# Output of a DFT surrogate for possibly hypothetical materials (not first-principles results)

Task: estimate the ML-r²SCAN result for the (01-15) facet of SrCa3Zr16C12N8 [R-3m].
Answer: surface energy 1.7 J/m2

Q: What does ML-r²SCAN+rVV10 with HSE06 band edges give for a TiO2(101) [I41/amd]/PdSe2(001) stack?
A: The valence offset (film less substrate) is -3.0 eV.

Task: estimate the ML-r²SCAN result for Al5O3(PO4)3 [C2].
Answer: estimated band gap 5.8 eV

Q: What does ML-r²SCAN give for Tl2GeO5 [Pnnm]?
A: The bulk modulus is 90 GPa.